# Predictions of a model fitted to DFT (not simulated directly)

We ran ML-r2SCAN with HSE06's shift on (Al₂O₃)₀.₄₄(HfO₂)₀.₄(Nb₂O₅)₀.₁₆ glass (remark: a learned potential made the glass; this method failed a lab check) and found that its predicted Tauc gap is 4.43 eV.

We ran ML-r2SCAN with HSE06's shift on Sb₂₈Te₈Se₆₀S₄ glass (at.%) (remark: a learned potential made the glass; this method failed a lab check) and found that its predicted Tauc gap is 1.11 eV.

We ran ML-r2SCAN with HSE06's shift on amorphous Sb20As20Se56Te4 (remark: a learned potential made the glass; this method failed a lab check) and found that its predicted Tauc gap is 1.33 eV.

We ran ML-r2SCAN with HSE06's shift on Al₂O₃–Sc₂O₃ glass (85 mol% Al₂O₃, 15 mol% Sc₂O₃) (remark: a learned potential made the glass; this method failed a lab check) and found that its predicted Tauc gap is 5.96 eV.

When Nb₆Se₉₄ glass (at.%) is calculated with ML-r2SCAN with HSE06's shift (remark: a learned potential made the glass; this method failed a lab check), the predicted Tauc gap is 1.37 eV.

When non-crystalline Sn₄₁K₂₆Sb₃₃ (at.%) is calculated with ML-r2SCAN with HSE06's shift (remark: a learned potential made the glass; this method failed a lab check), the predicted Tauc gap is 0.60 eV.

We ran ML-r2SCAN with HSE06's shift on amorphous Sb91La9 oxide (remark: a learned potential made the glass; this method failed a lab check) and found that its predicted Tauc gap is 3.10 eV.

When amorphous Zr56Hf25Bi19 oxide is calculated with ML-r2SCAN with HSE06's shift (remark: a learned potential made the glass; this method failed a lab check), the predicted Tauc gap is 4.24 eV.